Surrogate-model predictions

| Formula | Symmetry | Case | Theory | Remark | Result |
|---|---|---|---|---|---|
| cubic Y2O3 | Ia-3 | Mg on Y's site next to Sc on Y's site | surrogate HSE06 | - | binding energy (positive if they attract) (Mg_Y(-1) + Sc_Y(-1) → Mg_Y–Sc_Y(-2)) -0.13 eV |
| hexagonal La2O3 | P-3m1 | Al_La-Li_La pair | estimated HSE06 | shallow levels aren't counted | position of the +1/0 level above the VBM 0.79 eV |
| zinc-blende CdTe | - | 1NN complex of Mo on the Cd sublattice with Ge on the Cd sublattice | ML-estimated HSE06 | shallow levels aren't counted | +2/0 level relative to the VBM 0.83 eV |
| rutile TiO2 | - | Sb on Ti's site next to a vacancy of O | ML-estimated HSE06 | - | fixed-charge binding energy for Sb_Ti(+1) + v_O(+2) → Sb_Ti–v_O(+3) 0.02 eV |
| rutile GeO2 | - | interstitial Na atom adjacent to a vacancy left by a missing Ge atom | estimated HSE06 | shallow levels aren't counted | energy of the 0/-2 transition above the valence band top 1.28 eV |
| zinc-blende ZnSe | - | nearest-neighbor pair of a H atom at an interstitial site and an O_Se substitution | surrogate HSE06 | shallow levels aren't counted | (+1/-1) level measured from the valence band maximum 1.86 eV |
| zircon (ZrSiO4) | - | 1NN complex of the Be_i defect with the P-on-Si substitution | ML-HSE06 | - | pair binding energy (P_Si(-1) + Be_i(0) → P_Si–Be_i(-1)) 1.68 eV |
| bulk 2H-WSe2 | - | Br in interstitial configuration carrying total charge -1 | ML-estimated HSE06 | - | migration barrier 1.13 eV |
| Hf0.5Zr0.5O2 in hafnia's polar orthorhombic form, with Hf and Zr in alternate (001) planes | - | Sr_Zr-Mn_i complex | ML-predicted HSE06 | shallow levels aren't counted | ε(+1/0) − E_V 2.55 eV |
| rutile SnO2 | - | Fe_int with charge +1 | ML-estimated HSE06 | - | energy barrier for diffusion (excluding formation) 0.34 eV |
| rhombohedral LaAlO3 | - | cadmium on the aluminum site next to substitutional selenium on the oxygen sublattice | surrogate HSE06 | - | binding energy, neutral complex from neutral partners 1.03 eV |
| rock-salt MgO | - | B on Mg's site next to I on O's site | estimated HSE06 | shallow levels aren't counted | 0/-1 level, VBM-referenced 5.79 eV |